# Values estimated by a neural network for known or invented materials (not simulated directly)

Zn12Ni13Ag2Ge2 [P63/mmc] | ML-r²SCAN | luminous transmittance of a 10 nm thick film: 33.0 %
In₂N [R-3m] | ML-r²SCAN | luminous transmittance of a 10 nm thick film: 26.4 %
AgY₄S₈ [C2/m] | ML-r²SCAN | luminous transmittance of a 10 nm thick film: 88 %
La₂Ti₁₆AlRh₃ [C2/c] | ML-r²SCAN | luminous transmittance of a 10 nm thick film: 20.4 %
Ca₇In₉Co₂Si₃Ge₁₄ [P-42m] | ML-r²SCAN | luminous transmittance of a 10 nm thick film: 19.2 %
La₆Pa₆Bi₄SbTe₇ [Immm] | ML-r²SCAN+rVV10 | luminous transmittance of a 10 nm thick film: 43.6 %
Ta₄Mn₈Co₃Ru [P2/c] | ML-r²SCAN | luminous transmittance of a 10 nm thick film: 15.5 %
Ru₂PtZn₈ [Cmmm] | ML-r²SCAN | luminous transmittance of a 10 nm thick film: 27.3 %
Ni₃Sn₂Po₂Bi₂₄Rh₉ [P2₁/m] | ML-r²SCAN+rVV10 | luminous transmittance of a 10 nm thick film: 15.8 %
Cs₂TaSnSe₇ [R3m] | ML-r²SCAN+rVV10 | luminous transmittance of a 10 nm thick film: 63.7 %
Al5Sc6 [Cm] | ML-r²SCAN | luminous transmittance of a 10 nm thick film: 25.6 %
ScZrPtCu [F-43m] | ML-r²SCAN | luminous transmittance of a 10 nm thick film: 48.2 %
Ba2ScO4 [I4/mmm] | ML-r²SCAN | luminous transmittance of a 10 nm thick film: 90 %
La₂InFe₂Ge₇Pd₅ [P-4m2] | ML-r²SCAN | luminous transmittance of a 10 nm thick film: 24.8 %
Zr4IrGe [Pmm2] | ML-r²SCAN | luminous transmittance of a 10 nm thick film: 24.1 %
MgCoSn₃ [P2₁/m] | ML-r²SCAN | luminous transmittance of a 10 nm thick film: 15.5 %
TaMnNb3Ru4 [Imm2] | ML-r²SCAN | luminous transmittance of a 10 nm thick film: 12.1 %
Os₂Pt₆Ga [P4₂/mnm] | ML-r²SCAN | luminous transmittance of a 10 nm thick film: 14.5 %
Zr₃Pt₃AlIn₂ [Amm2] | ML-r²SCAN | luminous transmittance of a 10 nm thick film: 17.3 %
LaNiCuGa₅ [Imm2] | ML-r²SCAN | luminous transmittance of a 10 nm thick film: 16.7 %
BaRh₂Sb [Pmmn] | ML-r²SCAN | luminous transmittance of a 10 nm thick film: 33.4 %
MgRhAs [P63/mmc] | ML-r²SCAN | luminous transmittance of a 10 nm thick film: 37.2 %
Ti₃AsN [Cmcm] | ML-r²SCAN | luminous transmittance of a 10 nm thick film: 25.5 %
Ca₂MgCu₃As₄ [Fm-3m] | ML-r²SCAN | luminous transmittance of a 10 nm thick film: 49.3 %
Ag₈Sb₃ [C2/m] | ML-r²SCAN | luminous transmittance of a 10 nm thick film: 20.4 %
Ba10Am5Ge3H4I8 [I4/m] | ML-r²SCAN+rVV10 | luminous transmittance of a 10 nm thick film: 60.2 %
CaYbY2Hf4 [P2/m] | ML-r²SCAN | luminous transmittance of a 10 nm thick film: 26.5 %
Cd4GaAs3 [R-3m] | ML-r²SCAN | luminous transmittance of a 10 nm thick film: 19.1 %
Ca₄TiAl₇Ni₂ [R-3] | ML-r²SCAN | luminous transmittance of a 10 nm thick film: 24.3 %
La3Pd13B2 [P6/mmm] | ML-r²SCAN | luminous transmittance of a 10 nm thick film: 21.5 %
ScZrCuIn [F-43m] | ML-r²SCAN | luminous transmittance of a 10 nm thick film: 31.2 %
Ca₃InC [Pm-3m] | ML-r²SCAN | luminous transmittance of a 10 nm thick film: 54.4 %